Surrogate-model predictions

When the P_In-O_i pair in bixbyite In2O3 in Ia-3 is calculated with ML-HSE06 (remark: shallow levels aren't counted), the distance of the +2/0 level below the conduction band is 0.89 eV.
When the 1NN complex of the N interstitial with the Lu_Al substitutional defect in θ-Al2O3 is calculated with ML-HSE06 (remark: shallow levels aren't counted), the position of the 0/-1 level above the VBM is 2.93 eV.
When a vacant Mg site adjacent to the vanadium interstitial in periclase (MgO) is calculated with surrogate HSE06 (remark: shallow levels aren't counted), the transition level below conduction band (+1/0) is 3.16 eV.
We ran ML-estimated HSE06 on the As_C-C_i pair in 4H-SiC and found that its complex binding energy, As_C(+1) + C_i(-2) → As_C–C_i(-1) is 1.04 eV.
We ran ML-predicted HSE06 on a complex of a potassium atom occupying an aluminum site and a vacant nitrogen site in wurtzite AlN and found that its equilibrium binding energy at the conduction band's bottom is 1.02 eV.
When a complex of P substituting for N and substitutional Lu on the Si site at nearest-neighbour separation in orthorhombic Si2N2O is calculated with ML-HSE06 (remark: shallow levels aren't counted), the transition level above valence band (+1/0) is 1.74 eV.
When the Ni_i defect next to one F atom in place of a host O atom in monoclinic HfO2 is calculated with ML-estimated HSE06 (remark: shallow levels aren't counted), the +2/+1 thermodynamic level (from VBM) is 2.94 eV.
When Pd on interstitial sites, q = 0 in bixbyite Sc2O3 is calculated with ML-r2SCAN, the energy barrier for diffusion (excluding formation) is 0.93 eV.
We ran ML-estimated r2SCAN on Ta interstitial in the +3 charge state in InGaZnO4 in P2/m (ordered crystalline) and found that its migration barrier is 1.14 eV.
We ran estimated r2SCAN on Nb(Zn) diffusing via V(Zn) in charge state +1 in zinc-blende ZnSe and found that its migration energy is 1.7 eV.
We ran ML-r2SCAN on Mn(Si) diffusing via V(Si) in TiSi2 in Fddd (C54) and found that its migration enthalpy is 1.3 eV.
When aluminum in place of one zinc atom next to a C_O substitution in zincite (ZnO) is calculated with ML-estimated HSE06, the binding energy for Al_Zn(+1) + C_O(0) → Al_Zn–C_O(+1) is -0.11 eV.
When interstitial Ga next to interstitial Ga in wurtzite GaN is calculated with ML-estimated HSE06 (remark: shallow levels aren't counted), the ε(+2/+1) referenced to the valence band edge is 2.78 eV.
We ran ML-HSE06 on F on Te's site next to interstitial Na in sphalerite-type CdTe and found that its complex binding energy, F_Te(+1) + Na_i(+1) → F_Te–Na_i(+2) is -0.1 eV.
We ran surrogate HSE06 on substitutional Sn on the Si site with substitutional O on the Si site as its nearest neighbour in zircon, ZrSiO4 (remark: shallow levels aren't counted) and found that its -1/-2 charge-state transition energy above the VBM is 4.43 eV.
When Mn occupying one Ga site immediately neighbouring B occupying one Ga site in CuAu-I ordered InGaAs2 in P-4m2 (an ordered alloy) is calculated with ML-HSE06, the binding energy associated with B_Ga(0) + Mn_Ga(-1) → B_Ga–Mn_Ga(-1) is 0.02 eV.